Estimates, from a fitted model

# ML-estimated formation enthalpy [eV/atom]; ML-estimated polycrystalline shear modulus [GPa]; ML-estimated average atomic volume [Å³]; ML-estimated bulk modulus [GPa]
BrCl, -0.12 4.62 30.6 7.5
BaS10, -0.48 7.3 26.2 12.4
MgSn, -0.20 16.3 24.3 41.1
NiCoC2, 0.10 103 8.64 225
K2MgO2, -2.03 23.4 17.09 52
Cu(SbF6)2, -2.26 13.5 13.74 20.8
KO2BrF2 (Pca21), -1.14 8.8 17.40 15.9
ordered Zn0.5Hg1.5OCl2, -0.94 10.3 22.3 32.2
ScSF, -3.09 44.1 17.34 78
SRh3, -0.23 67 14.05 202
Na3GaAs2, -0.54 15.9 24.1 30.0
Ba2In17, -0.25 17.2 27.7 38.8
PCl5, -0.75 4.45 28.0 7.5
PtBr2, -0.32 8.7 27.1 18.6
TaTi2, -0.02 27.4 17.63 124
GeClF, -1.52 9.3 21.9 15.6